compound & space group & system & theory & change of the net moment by a vacancy [μB] \\
\hline
Mg$_{6}$TeSe$_{3}$S$_{2}$ & No. 150 & neutral vacant Se site (Va$_{\mathrm{Se}}$) & ML-r²SCAN+rVV10 & 0.000 \\
Hf$_{4}$Mg$_{6}$Mn$_{5}$N$_{5}$ & No. 194 & neutral vacant N site (Va$_{\mathrm{N}}$) & ML-r2SCAN & 0.081 \\